Values estimated by a neural network for known or invented materials.

Sr₃CdPtO₆(112̄0) surface [R3̄c, rhombohedral], from the bulk band edges by ML-DFT (r2SCAN) → E_vac − E_VBM 3.3 eV
wurtz-stannite Cu₂CdSiSe₄(010) covered by rhombohedral CdCl₂(0001) by ML-r2SCAN+rVV10 (remark: this method failed a lab check) → W_sep 0.2 J m-2
Ga₀.₃₁₂₅In₀.₆₈₇₅As/In₀.₈₇₅Ga₀.₁₂₅As₀.₃₁₂₅P₀.₆₈₇₅ heterostructure, pseudomorphic on In₀.₂₅Al₀.₇₅As(001) by ML-HSE06 + SOC (remark: this method failed a lab check) → hole barrier from In₀.₆₈₇₅Ga₀.₃₁₂₅As into In₀.₈₇₅Ga₀.₁₂₅As₀.₃₁₂₅P₀.₆₈₇₅ 0.3 eV
RhIn/Ge(111) by ML-r2SCAN with HSE06 band edges (remark: this method failed a lab check) → electron injection barrier 0.7 eV